Q: What does ML-r2SCAN+rVV10 give for Ni(001) on Ru-ended RuSi(111) (caesium chloride structure) (remark: this method failed a lab check)?
A: The work of separation is 4.10 J/m².